Neither calculated nor measured, every value below is a machine-learned model's estimate of what the named method would find. Some random noise has been added.

In the ML-predicted r2SCAN description of interstitial Zn at the interface that Si(111) forms with ScPt$_3$ (remark: an idealized interface), the segregation energy (dopant energy at the best interface site minus that inside the semiconductor) is about -2.75 eV.
Within the ML-predicted r2SCAN approximation, the interfacial segregation energy (energy at the preferred interface site, taking the semiconductor interior as zero) for Ga at a site normally held by Si where Zr$_3$Cu$_4$Si$_2$ meets Si(110) (remark: an idealized interface) takes the value -0.9 eV.
The predicted binding energy of the complex for neutral defects (positive means attraction) for the Sᵢ–Co_Ge pair in zinc-blende Si₀.₅Ge₀.₅ (F4̄3m, long-range-ordered alloy), using ML-predicted HSE06, is about 1.0 eV.
What does ML-predicted HSE06 give for the binding energy E_b (positive = bound) for neutral defects of the Al-Sc pair (Al_Ge–Sc_Si) in zinc-blende SiGe (F-43m, atomically ordered alloy)? 0.4 eV.
